This document contains no calculations or measurements, only machine-learned estimates of what each named method would give. Some random noise has been added.

The table lists the ML-predicted r2SCAN relaxed separation work (lower of the values for leaving the impurity on the film or on the substrate) for the TiN(001)/TiSi(210) (FeB structure) interface after the addition of 7.2 S atoms per square nanometre (remark: not checked against measurements) as 0.66 J/m2.
In the case of Zn(0001) on NbB(111) (CrB structure) with 0.36 ML of Zr trapped beneath the film (remark: this method has passed no lab check, and failed one on pairs that react), the work of separation (relaxed separated slabs minus the joined interface, per unit area, with the impurity on its preferred side) from ML-predicted r2SCAN+rVV10 is 2.66 J/m2.
Next is F on the O sublattice directly beside H substituting for O in rutile SnO2 (remark: all defects neutral), where ML-predicted HSE06 puts the defect-pair binding energy at 1.0 eV.
With ML-predicted HSE06, the pairwise binding energy for a defect pair in ZnO (P63mc) with an extra Ta atom between lattice sites next to an empty Zn lattice site (remark: all defects neutral) is about 7.85 eV.
In the case of a defect pair in β-Ga2O3 with an interstitial W atom next to Y on the Ga sublattice, the binding energy (cost of moving the two defects far apart, all species neutral) from ML-predicted HSE06 is 0.80 eV.
With exchange and correlation described by ML-predicted r2SCAN, the relaxed film-substrate work of separation for C40-type TaSi2(10-11) coated with TiN(001), with 4.5e14 O atoms per square centimetre at the boundary (remark: not checked against measurements) is 0.84 J/m².
The ML-predicted HSE06 prediction for the pairing energy (isolated neutral defects minus neutral pair, positive if bound) of the Zr_Si substitutional defect as a nearest neighbour of Au substituting for Si in SiGe, ordered as zinc blende (the real alloy is random) is about 0.8 eV.
[ML-predicted HSE06] The binding energy for one Co atom in place of a host Si atom in the first coordination shell of interstitial Cl in silicon (remark: all defects neutral) is 1.3 eV.
If you need the defect-pair binding energy (all species neutral, positive for attraction) for Cu2O with the P-on-Cu substitution sitting right next to an interstitial Zn atom, ML-predicted HSE06 gives about 2.35 eV.
Result for the Fe interstitial at the Ge(110) face beneath a layer of CaSi (remark: an idealized interface), ML-predicted r2SCAN level, solute segregation energy (energy with the dopant at its preferred interface site less that with it in the semiconductor): -1.2 eV.
If you need the relaxed work of separation (impurity left on the energetically preferred surface) for Ir(111) in contact with SrF2(110) (fluorite structure) across an interface containing C at a coverage of 1/3 ML (remark: this method failed a lab check: a work of adhesion's change between two substrates), ML-predicted r2SCAN+rVV10 gives 0.3 J/m².
The ML-predicted r2SCAN functional places the dopant segregation energy for interstitial Sc at the boundary between Si(110) and a film of Cr3Si (remark: an idealized interface) at about -3.13 eV.
Within ML-predicted HSE06, the binding energy (neutral pair relative to its separate neutral parts, positive if bound) for one Al atom in place of a host Zn atom next to Bi on the Zn sublattice in ZnSe (F-43m) comes to 0.7 eV.
For reference, the ML-predicted r2SCAN relaxed adhesion energy (work per area to split the interface, minimized over which surface keeps the impurity) for W(110)/AlF3(01-12) (rhombohedral trifluoride structure) with 4.2 B atoms per square nanometre between film and substrate (remark: not checked against measurements) is 0.1 J/m2.
